Output of a DFT surrogate for possibly hypothetical materials

magnesium silicon nitride (100) (β-NaFeO2 type) covered by palladium(111) was studied in ML-r2SCAN+rVV10 with HSE06 band edges, where its electron barrier equals 3.62 eV.
Al3 Hf3 Mg6 N8 in P63/mmc, No. 194 was studied in ML-DFT-PBEsol, where its phonon-limited resistivity at 300 K equals 23.2 μΩ cm.
CuAu(101) on CaGa4O7(100) was studied in ML-r2SCAN+rVV10 with HSE06 band edges (remark: this method failed a lab check), where its electron barrier equals 1.87 eV.
Within ML-r2SCAN+rVV10 with HSE06 band edges, zirconium at the lanthanum position in Bi4 Cu3 La3 in I-43d, No. 220 (at the allowed chemical potentials that minimize its formation energy) (remark: further charges may be stable) is found to have a formation energy with Fermi level in mid gap of 1.06 eV.
Within ML-DFT-r2SCAN, F6 Ir1 K3 in P21/c, No. 14 is found to have an electronic permittivity by r2SCAN of 2.20.
Within ML-r2SCAN with HSE06 band edges, a boron antisite on the silver site in Ag2 B1 Sb1 Se4 in Pmn21, No. 31 (at the allowed chemical potentials that minimize its formation energy) (remark: further charges may be stable) is found to have a formation energy with Fermi level in mid gap of 2.16 eV.
Y3Au2 on β-Ga2O3(-201) was studied in ML-DFT-r2SCAN, where its interface energy equals -5.17 J/m².
Within ML-DFT-r2SCAN, Co6 Ta1 Ti5 in Immm, No. 71 is found to have an estimated band gap of 0.00 eV.
Co2 Cu1 Ge1 in P63/mcm, No. 193 was studied in ML-DFT-r2SCAN, where its estimated band gap equals 0.00 eV.
Ga4 S1 Te3 in P63mc, No. 186 was studied in ML-r2SCAN and r2SCAN+rVV10, where its static permittivity equals 10.0.
Ag12 C8 Co1 N2 O2 S2 in P-1, No. 2 was studied in ML-r2SCAN+rVV10, where its shear modulus equals 19.1 GPa.
Within ML-r2SCAN+rVV10, 1L tin diselenide in contact with graphite is found to have a unrelaxed work of separation of 0.29 J/m².